Surrogate-model predictions

## zinc-blende AlAs in F-43m, complex of a Mg_Al substitution and a Na interstitial
ML-estimated HSE06 results
charge-neutral pair binding energy: 2.61 eV

## zinc-blende GaAs in F-43m, Li_Ga-Sc_Ga pair
ML-predicted HSE06 results
remark: shallow levels aren't counted
-1/-2 level, VBM-referenced: 0.31 eV

## polar orthorhombic HfO2 in Pca21, Lu on Hf's site next to interstitial N
estimated HSE06 results
energy lowering upon pairing, Lu_Hf(-1) + N_i(+1) → Lu_Hf–N_i(0): 0.41 eV

## diamond, Cl_C-V_C complex
estimated HSE06 results
remark: shallow levels aren't counted
thermodynamic 0/-1 level above the valence band: 3.4 eV

## zinc-blende GaSb in F-43m, nearest-neighbor pair of an yttrium atom occupying a gallium site and silver on the gallium site
surrogate HSE06 results
binding energy of the -2 complex: 0 eV

## h-BN, In at a site normally held by B immediately neighbouring the Ca_B substitutional defect
ML-HSE06 results
binding energy for Ca_B(+1) + In_B(0) → Ca_B–In_B(+1): 1.31 eV

## cubic InP in F-43m, C_P-Ga_P pair
ML-predicted HSE06 results
remark: shallow levels aren't counted
ε(-1/-2) − E_V: 1.16 eV

## germanium, Cl(Ge) diffusing via V(Ge) in charge state +1
ML-HSE06 results
migration barrier: 1.87 eV

## silicon, Ag atom occupying a Si site next to a C interstitial
ML-predicted HSE06 results
remark: shallow levels aren't counted
energy of the -1/-2 transition above the valence band top: 1.14 eV

## alpha-quartz SiO2 in P3221, pair made of an As atom occupying a Si lattice site and vanadium in an interstitial position
ML-predicted HSE06 results
E_b (As_Si^{-} + vanadium_i^{-} -> (As_Si–vanadium_i)^{2-}, energy cost of separating the pair): 0.83 eV

## 4H-SiC, Ga on Si's site next to Te on C's site
surrogate HSE06 results
remark: shallow levels aren't counted
thermodynamic charge transition level (+1/-1) from the valence band: 2.86 eV

## β-Ga2O3 in C2/m, W_Ga substitution next to a Cl interstitial
ML-predicted HSE06 results
binding energy of the complex formed via W_Ga(+3) + Cl_i(+1) → W_Ga–Cl_i(+4): -0.98 eV

## MgO in Fm-3m, +3 state of interstitially diffusing Sc, rock-salt
surrogate HSE06 results
activation energy for migration: 2.26 eV

## ZnTe in F-43m, vacancy-mediated arsenic diffusion, zinc-blende, on Te's site, paired with a vacancy of Te, charge -1
estimated r2SCAN results
rate-limiting migration barrier: 2.01 eV

## HfZrO4 in Pc, Mg replacing a Hf atom next to a missing Hf atom, an ordered alloy
ML-HSE06 results
remark: shallow levels aren't counted
transition level below conduction band (-2/-3): 3.55 eV

## rhombohedral LaAlO3, Ca substituting for Al in the first coordination shell of Nb at a site normally held by Al
ML-estimated HSE06 results
remark: shallow levels aren't counted
distance of the +1/0 level below the conduction band: 1.41 eV

## α-Al2O3, interstitial O paired with the P_Al substitutional defect at nearest-neighbour distance
ML-estimated HSE06 results
remark: shallow levels aren't counted
-4/-6 thermodynamic level (from VBM): 7.8 eV

## BeO, interstitially diffusing Au with charge -1, wurtzite
surrogate HSE06 results
migration barrier: 0.91 eV

## rutile TiO2, substitutional W on the Ti site directly beside an interstitial Mn atom
ML-HSE06 results
binding energy of the neutral pair: 0.35 eV

## hexagonal La2O3, complex of N on the O site and a Na atom at an interstitial site
estimated HSE06 results
energy gain upon N_O(+4) + Na_i(+1) → N_O–Na_i(+5): -0.24 eV

## SnO in P4/nmm, +3 state of Mo on interstitial sites, tetragonal
ML-estimated r2SCAN results
migration barrier: 1.25 eV

## ordered zinc blende Si₀.₅Ge₀.₅ in #216, diffusion of interstitial vanadium, q = 0
ML-estimated r²SCAN results
migration barrier: 1.5 eV

## wurtzite AlN, nearest-neighbour configuration of Y occupying one Al site and Mn occupying one Al site
ML-HSE06 results
remark: shallow levels aren't counted
transition level above valence band (0/-1): 2.44 eV

## SrTiO3 in I4/mcm, Zn_i in charge state 0, tetragonal
surrogate HSE06 results
rate-limiting migration barrier: 1.15 eV

## wurtzite GaN in P63mc, interstitial Cu atom as a nearest neighbour of interstitial Cr
surrogate HSE06 results
binding energy in the neutral charge state: 1.13 eV

## rutile SnO2 in P42/mnm, nearest-neighbor pair of Li in place of one Sn atom and Al replacing a Sn atom
ML-HSE06 results
remark: shallow levels aren't counted
0/-1 ionization level above the VBM: 1.21 eV

## fluorite CaF2, S-on-F substitution as a nearest neighbour of one O atom in an interstitial position
estimated HSE06 results
energy lowering upon pairing, S_F(+3) + O_i(0) → S_F–O_i(+3): 2.45 eV

## 2H-WSe2 in P63/mmc, Be-on-W substitution with As on the Se sublattice as its nearest neighbour
ML-HSE06 results
remark: shallow levels aren't counted
location of ε(0/-1) above the valence band edge: 0.38 eV

## Cu2O in Pn-3m, Be at an interstitial site and the Nb-on-Cu substitution on neighbouring sites
ML-estimated HSE06 results
binding energy (positive if they attract) (Nb_Cu(+1) + Be_i(0) → Nb_Cu–Be_i(+1)): 0.38 eV

## TiC in Fm-3m, Ag hopping via vacancies, rock-salt, on Ti's site, paired with a vacancy of Ti
ML-estimated r2SCAN results
diffusion barrier: 4.17 eV

## hafnon, HfSiO4, Zn_Si-V_O pair
surrogate HSE06 results
binding energy (positive if they attract) (Zn_Si(-2) + v_O(+2) → Zn_Si–v_O(0)): 3.04 eV

## CuAu-I ordered InGaAs2 in P-4m2, nearest-neighbour configuration of Fe on the In sublattice and S on the As sublattice, an ordered alloy
estimated HSE06 results
binding energy with pair and constituents neutral: 0.8 eV